Read every value below as a machine-learned estimate of what the stated method would give, not as a calculation or measurement. Some random noise has been added.

The ML-HSE06 neutral complex binding energy for a defect pair in silicon with one Ni atom in place of a host Si atom next to substitutional Y is 2.1 eV.
Note that the ML-r2SCAN relaxed film-substrate work of separation for W(110) on Mn5Si3-type Ti5Si3(10-10) with Cl impurities at 8.6e14 cm⁻² between them (remark: not checked against measurements) is 0.6 J/m2.
The ML-r2SCAN+rVV10 prediction for the relaxed adhesion energy (work per area to split the interface, minimized over which surface keeps the impurity) of Nb2O5(111) (B-type pentoxide structure) coated with Au(111), with Cl at a dose of 1.4e15 cm^-2 at the boundary (remark: this method failed a lab check: a work of adhesion's change between two substrates) is about 0.64 J/m2.
According to ML-r2SCAN, the work of separation (relaxed, with the impurity staying on whichever surface gives the lower energy) for the Mg(0001)/W-ended WC(0001) (tungsten carbide structure) junction incorporating F at 6.1 atoms per nm² (remark: not checked against measurements) equals 2.37 J/m².
If ML-r2SCAN is used for CuAu(101) deposited over an amount of F equivalent to 0.42 ML on Li3PO4(110) (lithiophosphate structure) (remark: not checked against measurements), the resulting relaxed adhesion energy (work per area to split the interface, minimized over which surface keeps the impurity) is 0.20 J/m2.
ML-HSE06 | the N-on-O substitution and an interstitial N atom in adjacent positions in the GeO2 (P42/mnm) lattice | pair dissociation energy (energy needed to split the neutral pair into isolated neutral defects) | about 2.5 eV
The pair dissociation energy (energy needed to split the neutral pair into isolated neutral defects) that ML-HSE06 assigns to the Mo monovacancy next to Be substituting for Te in monolayer MoTe2 is 2.30 eV.
For the Sb-on-O substitution next to the Cr_i defect in crystalline InGaZnO4, with Ga and Zn ordered in rows, the binding energy (cost of moving the two defects far apart, all species neutral) at the ML-HSE06 level of theory is 2.00 eV.
